| Crystal | Space group | Case | Method | Remark | Result |
|---|---|---|---|---|---|
| MoRh2B4 | Immm | - | ML-r²SCAN | - | incompressibility 305 GPa |
| Mo₂Pt | Fm-3m | Mo_Pt + Pt_Mo antisite pair, charge: 0 | ML-r²SCAN | - | formation energy of a close antisite pair 1.01 eV |
| Y₈Ga₇GeIr₂₄Ru₈ | Cmmm | - | ML-r²SCAN+rVV10 | - | predicted band gap 0.00 eV |
| CaTiO₃(100) covered by V(110) | - | - | ML-r²SCAN+rVV10 | this method failed a lab check | work of separation 2.62 J m-2 |
| BaS₃(001)/AlSb(110) interface | - | - | ML-r²SCAN+rVV10 with HSE06 band edges | - | valence band discontinuity ΔEv (positive if higher in BaS₃) -1.19 eV |
| SnSeS (2L) | - | - | ML-r²SCAN+rVV10 | this method failed a lab check | work of separation 0.250 J m-2 |
| Ni₃VK₂F₁₂ | C2/m | - | ML-r²SCAN+U | - | enthalpy of formation -2.71 eV atom⁻¹ |
| ZrS₃ monolayer/Ru(0001) interface | - | - | ML-r²SCAN+rVV10 with HSE06 band edges | this method failed a lab check | Ec − EF at the interface 0.19 eV |
| AgLaSe₂ | R-3m | - | ML-r²SCAN+rVV10 | - | κL (avg., isotopically pure, 300 K, r2SCAN-BTE) 0.83 W/(m K) |
| Cs3BaI5 | Cm | - | ML-r²SCAN | - | predicted band gap 4.23 eV |
| glassy Si₀.₄₈Na₀.₃₆Y₀.₁₃Al₀.₀₃Ox | - | - | ML-r²SCAN with HSE06's shift | a learned potential made the glass; this method failed a lab check | predicted optical band gap Eg from the Tauc plot 5.93 eV |
| Ti8AlC4 | P63/mmc | - | ML-GGA-PBEsol | - | shear elastic modulus 85 GPa |
| F-43m GaP(110) on P63mc GaN(0001)A | - | - | ML-r²SCAN+rVV10 with HSE06 band edges | - | valence band discontinuity ΔEv (positive if higher in GaP) 1.28 eV |
| ZnReN3 | R3c | Nb on Zn's site | ML-r²SCAN with HSE06 band edges | further charges may be stable | (+/0) thermodynamic transition level above the valence band edge 1.89 eV |
| Li13Cu4MgAl15Se7O25 | P1 | - | ML-HSE | - | predicted band gap 3.33 eV |
| SnZnCaBa | F-43m | - | ML-r²SCAN | without LO-TO splitting | highest Γ-point phonon frequency 152 cm^-1 |